Surrogate-model predictions for possibly hypothetical materials (not first-principles results)

Compound  Theory  Remark  low-frequency dielectric constant
amorphous 57.5In2O3–22ZnO–20.5SiO2 (mol%)  ML-DFT (r2SCAN)  a learned potential made the glass  14.3